A fitted model's guesses for known or invented materials (not first-principles results).

MgU5GeSe (space group I4/mmm); ML-DFT-r2SCAN; formation energy per atom: -0.36 eV per atom
Ca2GaSiPtRh (space group P-1); ML-DFT-r2SCAN; formation energy per atom: -0.92 eV per atom
Mn2Pt intermetallic (space group I4/mmm); ML-OFR2; formation energy per atom: -0.30 eV per atom
CaSmAl2In2Bi18 (space group I4mm); ML-DFT-r2SCAN; formation energy per atom: -0.10 eV per atom
ordered Mg0.75Hg0.25Te (space group P-43m); ML-DFT-r2SCAN; formation energy per atom: -0.83 eV per atom
V7Fe3Co14Rh9 intermetallic (space group P321); ML-DFT-r2SCAN; formation energy per atom: -0.18 eV per atom
ordered Ba1.5Sr0.5Al7 (space group Cmce); ML-DFT-r2SCAN; formation energy per atom: -0.24 eV per atom
Y2Au2Zn3 (space group C2/m); ML-DFT-r2SCAN; formation energy per atom: -0.63 eV per atom